These calculated values have been blurred a little, so none is exact

- HfZrO4 [Pc], nearest-neighbor pair of Si substituting for Hf and a C atom occupying an O site, an ordered alloy: approximate HSE06 (remark: the host may rearrange around C_O–Si_Hf(+6); C_O–Si_Hf(+6) may not be converged; the host may rearrange around C_O(+6); C_O(+6) may not be converged) binding energy of the pair in charge state +6 2.5 eV
- diamond cubic Si [Fd-3m], silicon interstitial beside a Zn_Si substitution: approximate HSE06 (remark: Zn_Si–Si_i(0) has rearranged away from the named sites) binding energy of the complex formed via Zn_Si(-2) + Si_i(+2) → Zn_Si–Si_i(0) 3.18 eV
- monoclinic HfO2, Ba on Hf's site next to Sc on Hf's site: approximate HSE06 (remark: the host may rearrange around Ba_Hf–Sc_Hf(0); the host may rearrange around Ba_Hf(0)) charge-neutral pair binding energy 1.4 eV
- crystalline InGaZnO4, with Ga and Zn ordered in rows, Sn-on-In substitution with the Mg-on-Zn substitution as its nearest neighbour: approximate HSE06 binding energy of the neutral pair -0.17 eV
- hexagonal La2O3, Sr substituting for La with one H atom in an interstitial position as its nearest neighbour: approximate HSE06 energy released by the reaction Sr_La(-1) + H_i(-1) → Sr_La–H_i(-2) 0.23 eV
- monoclinic Ga2O3, nearest-neighbour configuration of an empty O lattice site and substitutional Ti on the Ga site: approximate HSE06 binding energy (positive if they attract) (Ti_Ga(+1) + v_O(0) → Ti_Ga–v_O(+1)) -0.17 eV
- α-Al2O3, complex of Mg at an Al site and Mg at an Al site: approximate HSE06 reaction energy gain for Mg_Al(0) + Mg_Al(0) → Mg_Al–Mg_Al(0) 0.11 eV
- wurtzite GaN, In on Ga's site next to interstitial Li: approximate HSE06 binding energy when E_F lies at the conduction band's bottom 0.02 eV
- 4H-SiC [P63mc], As on Si's site next to Cl on C's site: approximate HSE06 (remark: As_Si–Cl_C(+4) may not be converged) binding energy of the +4 complex -2.1 eV
- α-quartz SiO2, Ge_Si substitution next to sulfur replacing an oxygen atom: approximate HSE06 binding energy (positive if they attract) (between neutral defects) 0.6 eV
- 2H-MoS2, oxygen at a sulfur site next to a Se_S substitution: approximate HSE06 binding energy at E_F = the valence band's top 0.1 eV